{"formula": "a-SiO2/(Ti,Sm)Ox/a-HfO2 (Ti:Sm = 75:25 in the interlayer)", "xc": "ML-r2SCAN meta-GGA", "remark": "a learned potential made the glass; this method failed a lab check; the HfO2 is largely crystalline", "ΔVt [V]": -0.159}
{"formula": "a-SiO2/(Dy,Sn)Ox/a-HfO2 (Dy:Sn = 75:25 in the interlayer)", "xc": "ML-r2SCAN meta-GGA", "remark": "a learned potential made the glass; this method failed a lab check; the HfO2 is largely crystalline", "ΔVt [V]": -0.311}
{"formula": "a-SiO2/(Te,Ca)Ox/a-HfO2 (Te:Ca = 75:25 in the interlayer)", "xc": "ML-r2SCAN meta-GGA", "remark": "a learned potential made the glass; this method failed a lab check; the HfO2 is largely crystalline", "ΔVt [V]": -0.814}
{"formula": "a-SiO2/(Te,Sr)Ox/a-HfO2 (Te:Sr = 75:25 in the interlayer)", "xc": "ML-r2SCAN meta-GGA", "remark": "a learned potential made the glass; this method failed a lab check; the HfO2 is largely crystalline", "ΔVt [V]": -0.893}